Compound & Method & Remark & Formation energy [eV/atom] \\
\hline
melt-quenched amorphous Si₀.₆₅Al₀.₂₆Y₀.₀₆Sc₀.₀₃O₁.₂₆N₀.₃₈ & ML-r2SCAN & a learned potential made the glass & -2.5 \\
amorphous indium-selenium (27 at.% In and 73 at.% Se) & ML-r2SCAN+D3 & a learned potential made the glass & -0.4 \\
amorphous Sb75Y18Sc7 oxynitride with 38% N & ML-r2SCAN & a learned potential made the glass & -1.5 \\
amorphous Mg33Ti31Ta29Si7 oxide & ML-r2SCAN & a learned potential made the glass & -2.9 \\
amorphous gallium-germanium-silicon-arsenic-selenium (8 at.% Ga, 6 at.% Ge, 3 at.% Si, 46 at.% As and 37 at.% Se) & ML-r2SCAN+D3 & a learned potential made the glass & -0.1 \\
amorphous silicon-antimony-tellurium (8 at.% Si, 4 at.% Sb and 88 at.% Te) & ML-r2SCAN+D3 & a learned potential made the glass & 0.1 \\
amorphous Sb13Si19Se36S32 & ML-r2SCAN+D3 & a learned potential made the glass & -0.4 \\
amorphous As59Y21U20 oxide & ML-r2SCAN & a learned potential made the glass & -2.4 \\
amorphous Sb13Te87 & ML-r2SCAN+D3 & a learned potential made the glass & 0.1 \\
amorphous Ti23Y8.6Ta2.7O65.7 & ML-r2SCAN & a learned potential made the glass & -3.0 \\
amorphous Si64Y30Al6 oxynitride with 27% N & ML-r2SCAN & a learned potential made the glass & -2.6 \\
amorphous silicon-antimony-selenium (14 at.% Si, 11 at.% Sb and 75 at.% Se) & ML-r2SCAN+D3 & a learned potential made the glass & -0.2 \\
amorphous Ti15Si14.3Al4.8O65.9 & ML-r2SCAN & a learned potential made the glass & -3.0 \\
amorphous As40Se60 & ML-r2SCAN+D3 & a learned potential made the glass & 0.0 \\
amorphous Si31Sr4.5Mg1.9O51.4N11.3 & ML-r2SCAN & a learned potential made the glass & -2.6 \\
amorphous Sr26.6Mg11Si8.3O54.1 & ML-r2SCAN & a learned potential made the glass & -3.0 \\
amorphous germanium-silicon-selenium-sulfur (26 at.% Ge, 5 at.% Si, 34 at.% Se and 35 at.% S) & ML-r2SCAN+D3 & a learned potential made the glass & -0.3 \\
amorphous Al20.6Te16.2O63.2 & ML-r2SCAN & a learned potential made the glass & -2.3 \\
amorphous Si15.7Ta15.1O69.2 & ML-r2SCAN & a learned potential made the glass & -2.9 \\
amorphous germanium-antimony-tellurium-selenium (40 at.% Ge, 15 at.% Sb, 27 at.% Te and 18 at.% Se) & ML-r2SCAN+D3 & a learned potential made the glass & 0.0 \\
amorphous Sb75Ta25 oxide & ML-r2SCAN & a learned potential made the glass & -2.0 \\
amorphous germanium-silicon-antimony-tellurium-selenium (26 at.% Ge, 20 at.% Si, 22 at.% Sb, 11 at.% Te and 21 at.% Se) & ML-r2SCAN+D3 & a learned potential made the glass & 0.0 \\
amorphous germanium-arsenic-antimony-sulfur (10 at.% Ge, 26 at.% As, 10 at.% Sb and 54 at.% S) & ML-r2SCAN+D3 & a learned potential made the glass & -0.1 \\
amorphous Si7As3 & ML-r2SCAN+D3 & a learned potential made the glass & -0.3 \\
amorphous S48Ga8Si12Se32 & ML-r2SCAN+D3 & a learned potential made the glass & -0.3 \\
amorphous Si29.6Y5.6O58.9N5.8 & ML-r2SCAN & a learned potential made the glass & -2.8 \\
amorphous Al28Si13.8O35.5N22.7 & ML-r2SCAN & a learned potential made the glass & -2.3 \\
amorphous germanium-arsenic-sulfur (37 at.% Ge, 24 at.% As and 39 at.% S) & ML-r2SCAN+D3 & a learned potential made the glass & -0.1 \\
amorphous germanium-silicon-antimony-selenium-sulfur (20 at.% Ge, 29 at.% Si, 5 at.% Sb, 27 at.% Se and 19 at.% S) & ML-r2SCAN+D3 & a learned potential made the glass & -0.2 \\
amorphous Si32.2Sc4.8O46N17 & ML-r2SCAN & a learned potential made the glass & -2.4 \\
amorphous gallium-germanium-silicon-tellurium-sulfur (6 at.% Ga, 38 at.% Ge, 10 at.% Si, 29 at.% Te and 17 at.% S) & ML-r2SCAN+D3 & a learned potential made the glass & -0.1 \\
amorphous Y26.8Si7.2Ti3.8O62.2 & ML-r2SCAN & a learned potential made the glass & -3.5 \\